# Approximate values from a learned model

Task: estimate the ML-r²SCAN+U result for Zn2CaMn3O8 (zinc calcium manganese oxide) (R3m).
Answer: density-of-states mass md* for holes 3.2 m₀

Q: What does ML-r²SCAN+U give for Zn3MgMo2O9 (C2)?
A: The density-of-states mass md* for holes is 7 m₀.

Task: estimate the ML-DFT (r2SCAN) result for Ba2Ca2B6O13 (P-1).
Answer: density-of-states mass md* for holes 10 m₀

Q: What does ML-DFT (r2SCAN) give for La2GeMoO8 (I-4)?
A: The density-of-states mass md* for holes is 11 m₀.